Surrogate-model predictions

We ran estimated HSE06 hybrid DFT on an As–Fe defect pair (As<sub>O</sub>–Fe<sub>i</sub>) in rutile GeO<sub>2</sub> in P4<sub>2</sub>/mnm (remark: shallow levels aren't counted) and found that its trap level E<sub>t</sub> − E<sub>v</sub> (+7/+8) is 0.04 eV.
When Mn hopping between interstitial positions in rutile SnO<sub>2</sub> in P4<sub>2</sub>/mnm (4+ charge state) is calculated with ML-HSE06 hybrid DFT, the migration barrier is 1.14 eV.
When a F–Te defect pair (F<sub>Si</sub>–Te<sub>Si</sub>) in Si is calculated with ML-estimated HSE06 hybrid DFT, the association energy (Fermi energy at mid-gap, positive means attraction) is 2.23 eV.
We ran ML-predicted HSE06 hybrid DFT on a Ga–Ta defect pair (Ga<sub>S</sub>–Ta<sub>Mo</sub>) in 2H-MoS<sub>2</sub> in P6<sub>3</sub>/mmc and found that its association energy (Fermi energy at the conduction band edge, positive means attraction) is -0.75 eV.
We ran ML-predicted HSE06 hybrid DFT on a C–Fe defect pair (C<sub>As</sub>–Fe<sub>i</sub>) in GaAs and found that its association energy (Fermi energy at the valence band edge, positive means attraction) is 0.52 eV.
We ran surrogate r2SCAN meta-GGA on V<sub>Ni</sub>-mediated Pt<sub>Ni</sub> diffusion in Ni and found that its migration barrier is 1.42 eV.
We ran ML-estimated HSE06 hybrid DFT on an Al–N defect pair (Al<sub>i</sub>–N<sub>i</sub>) in AlN and found that its association energy (Fermi energy at the conduction band edge, positive means attraction) is 2.82 eV.
When Na hopping between interstitial positions in tetragonal ZrO<sub>2</sub> in P4<sub>2</sub>/nmc (1+ charge state) is calculated with surrogate HSE06 hybrid DFT, the migration barrier is 2.08 eV.
When a Fe–Mg defect pair (Fe<sub>Al</sub>–Mg<sub>Al</sub>) in sapphire (Al<sub>2</sub>O<sub>3</sub>) is calculated with surrogate HSE06 hybrid DFT, the association energy (Fermi energy at the conduction band edge, positive means attraction) is -0.85 eV.
When Cl migration by the vacancy mechanism in MgO in Fm-3m (rock-salt, on O's site, paired with a vacancy of O, charge +1) is calculated with estimated HSE06 hybrid DFT, the migration barrier is 4.78 eV.
When P on O's site next to interstitial Be in HfZrO4 in Pc (an ordered alloy) is calculated with surrogate HSE06 hybrid DFT, the association energy (P<sub>O</sub><sup>-1</sup> + Be<sub>i</sub><sup>+2</sup> -> (P<sub>O</sub>-Be<sub>i</sub>)<sup>+1</sup>, positive means attraction) is 0.99 eV.
We ran estimated HSE06 hybrid DFT on a Pt–Sc defect pair (Pt<sub>C</sub>–Sc<sub>Si</sub>) in 4H-SiC (remark: shallow levels aren't counted) and found that its trap level E<sub>t</sub> − E<sub>v</sub> (+2/+3) is 0.59 eV.
We ran estimated HSE06 hybrid DFT on an Al–P defect pair (Al<sub>Hf</sub>–P<sub>O</sub>) in ferroelectric orthorhombic HfO<sub>2</sub> and found that its association energy (Al<sub>Hf</sub><sup>-1</sup> + P<sub>O</sub><sup>-1</sup> -> (Al<sub>Hf</sub>-P<sub>O</sub>)<sup>-2</sup>, positive means attraction) is 0.41 eV.
We ran ML-estimated HSE06 hybrid DFT on a F–N defect pair (F<sub>i</sub>–N<sub>i</sub>) in GaN (remark: shallow levels aren't counted) and found that its trap level E<sub>t</sub> − E<sub>v</sub> (+1/+2) is 0.94 eV.
We ran surrogate HSE06 hybrid DFT on Ag on La's site next to interstitial Li in hexagonal La2O3 in P-3m1 (remark: shallow levels aren't counted) and found that its trap level E<sub>t</sub> − E<sub>v</sub> (-1/0) is 1.1 eV.
We ran ML-predicted HSE06 hybrid DFT on a B–Cu defect pair (B<sub>Ge</sub>–Cu<sub>i</sub>) in zincblende SiGe in F-43m (compositionally ordered alloy) and found that its association energy (B<sub>Ge</sub><sup>-1</sup> + Cu<sub>i</sub><sup>+1</sup> -> (B<sub>Ge</sub>-Cu<sub>i</sub>)<sup>0</sup>, positive means attraction) is 0.5 eV.
When W migration by the interstitial mechanism in TiO2 in P42/mnm (rutile, charge +2) is calculated with ML-estimated r2SCAN meta-GGA, the migration barrier is 1.95 eV.
When Fe on Ti's site next to Sn on Ti's site in tetragonal SrTiO3 in I4/mcm is calculated with surrogate HSE06 hybrid DFT, the association energy (Fe<sub>Ti</sub><sup>+1</sup> + Sn<sub>Ti</sub><sup>0</sup> -> (Fe<sub>Ti</sub>-Sn<sub>Ti</sub>)<sup>+1</sup>, positive means attraction) is -0.04 eV.
When Li on Sn's site next to interstitial N in alpha-SnO in P4/nmm is calculated with ML-predicted HSE06 hybrid DFT (remark: shallow levels aren't counted), the trap level E<sub>t</sub> − E<sub>v</sub> (0/+1) is 0.02 eV.
When a La–Y defect pair (La<sub>Si</sub>–Y<sub>Hf</sub>) in hafnon (HfSiO<sub>4</sub>) is calculated with ML-HSE06 hybrid DFT (remark: shallow levels aren't counted), the trap level E<sub>t</sub> − E<sub>v</sub> (-2/-1) is 1.87 eV.
We ran ML-estimated HSE06 hybrid DFT on a Sn–Be defect pair (Sn<sub>Ga</sub>–Be<sub>i</sub>) in beta-Ga<sub>2</sub>O<sub>3</sub> in C2/m and found that its association energy (Fermi energy at mid-gap, positive means attraction) is -0.77 eV.
We ran ML-HSE06 hybrid DFT on Ga on W's site next to interstitial Na in 2H-WSe2 in P63/mmc (remark: shallow levels aren't counted) and found that its trap level E<sub>t</sub> − E<sub>v</sub> (-1/0) is 0.25 eV.
When a Mn–Mn defect pair (Mn<sub>i</sub>–Mn<sub>i</sub>) in β-Si<sub>3</sub>N<sub>4</sub> in P6<sub>3</sub>/m is calculated with estimated HSE06 hybrid DFT, the association energy (Mn<sub>i</sub><sup>-1</sup> + Mn<sub>i</sub><sup>-1</sup> -> (Mn<sub>i</sub>-Mn<sub>i</sub>)<sup>-2</sup>, positive means attraction) is 0.4 eV.
We ran ML-predicted HSE06 hybrid DFT on a Si–Zn defect pair (Si<sub>C</sub>–Zn<sub>C</sub>) in diamond (C) (remark: shallow levels aren't counted) and found that its trap level E<sub>t</sub> − E<sub>v</sub> (0/+1) is 0.11 eV.